Estimated by a model fitted to DFT

cubic FeNi3(110)/cubic Mo3Ge(110) stack by surrogate r²SCAN+rVV10 -> work of separation 4.81 J/m²
B2 HoMg(100)/hexagonal ZrB2(0001) stack by surrogate r²SCAN+rVV10 -> work of separation 4.26 J/m²
Fm-3m TaC(100) on P4/mcc TaTe4(100) by surrogate r²SCAN+rVV10 -> work of separation 0.76 J/m²
rutile IrO2(110)/trigonal PtS2(0001) stack by surrogate r²SCAN+rVV10 (remark: this method failed a lab check: work of separation) -> work of separation 0.7 J/m²
P6/mmm TaB2(10-11) on R-3m CaCN2(01-12) by surrogate r²SCAN+rVV10 (remark: this method failed a lab check: work of separation) -> work of separation 0.71 J/m²
cubic NiMnSb(100)/cubic ScPd3(111) stack by surrogate r²SCAN+rVV10 -> work of separation 3.11 J/m²
hexagonal ZnO(10-10)/zircon-type CaCrO4(110) stack by surrogate r²SCAN+rVV10 -> work of separation 0.73 J/m²
hexagonal Ti5Si3(10-10)/TaN(10-10) [P-6m2] stack by surrogate r²SCAN+rVV10 -> work of separation 3.89 J/m²
fcc Co(111)/rhombohedral KBrO3(11-20) stack by surrogate r²SCAN+rVV10 (remark: this method failed a lab check: work of separation) -> work of separation 3.52 J/m²
P63/mmc Hf(10-10) on Cmc21 WP2(021) by surrogate r²SCAN+rVV10 -> work of separation 4.89 J/m²
Pm-3m MgAg(110) on I4/mcm CuAl2(110) by surrogate r²SCAN+rVV10 -> work of separation 1.98 J/m²
CsCl-type NdHg(110)/tetragonal Ba4As2O(001) stack by surrogate r²SCAN+rVV10 (remark: this method failed a lab check: work of separation) -> work of separation 0.87 J/m²
cubic ScPd3(100)/SiO2(001) [P41212] stack by surrogate r²SCAN+rVV10 (remark: this method failed a lab check: work of separation) -> work of separation 2.32 J/m²
monoclinic Pd7Se2(10-1)/orthorhombic NaAlF4(010) stack by surrogate r²SCAN+rVV10 (remark: this method failed a lab check: work of separation) -> work of separation 0.4 J/m²
Pmmn Cu3Al(001) on P6/mmm ThIr5(10-10) by surrogate r²SCAN+rVV10 -> work of separation 4.32 J/m²
P-421c Pd4S(110) on Fm-3m VN(100) by surrogate r²SCAN+rVV10 -> work of separation 2.31 J/m²
C15 LuIr2(110)/orthorhombic PtSi(101) stack by surrogate r²SCAN+rVV10 -> work of separation 3.86 J/m²
tetragonal TaAs(001)/monoclinic TaSe3(001) stack by surrogate r²SCAN+rVV10 -> work of separation 2.47 J/m²
cubic DyH2(111)/hexagonal K3As(0001) stack by surrogate r²SCAN+rVV10 (remark: this method failed a lab check: work of separation) -> work of separation 0.43 J/m²
Pnma ZrGe(010) on Pnma MoGe2(101) by surrogate r²SCAN+rVV10 -> work of separation 2.89 J/m²
Sr(001)–anti-CdI2-structured Ta2C(01−11) interface by surrogate r²SCAN+rVV10 (remark: this method has passed no lab check, and failed one on pairs that react) -> work of separation 1.64 J/m²
I4/m Ga2Te5(101) on Fd-3m Si(110) by surrogate r²SCAN+rVV10 -> work of separation 1.49 J/m²
P63/mmc Pt2B(0001) on R-3m KLaS2(0001) by surrogate r²SCAN+rVV10 (remark: this method failed a lab check: work of separation) -> work of separation 0.52 J/m²
P-62m Pd2Ge(10-10) on Pm-3m FeNi3(110) by surrogate r²SCAN+rVV10 -> work of separation 3.88 J/m²
Cmcm ScGe2(010) on C2/m NbTe2(20-1) by surrogate r²SCAN+rVV10 -> work of separation 1.38 J/m²
P6/mmm YCo5(10-10) on P42/mmc PtS(112) by surrogate r²SCAN+rVV10 (remark: this method failed a lab check: work of separation) -> work of separation 3.52 J/m²
cubic CoAl(100)/hexagonal ScTe(10-11) stack by surrogate r²SCAN+rVV10 -> work of separation 4.1 J/m²
P4/nmm TaMoN(001) on Im-3m W(110) by surrogate r²SCAN+rVV10 -> work of separation 2.92 J/m²
P63/mmc Re(0001) on P-421c Pd4S(110) by surrogate r²SCAN+rVV10 -> work of separation 4.56 J/m²
Co(0001) on ZrC(001) (rock salt structure) by surrogate r²SCAN+rVV10 (remark: this method has passed no lab check, and failed one on pairs that react) -> work of separation 2.99 J/m²
α-V2C(111)/tetragonal LiOH(001) stack by surrogate r²SCAN+rVV10 (remark: this method failed a lab check: work of separation) -> work of separation 1.1 J/m²
cubic ZnS(110)/orthorhombic MgSiN2(010) stack by surrogate r²SCAN+rVV10 -> work of separation 0.99 J/m²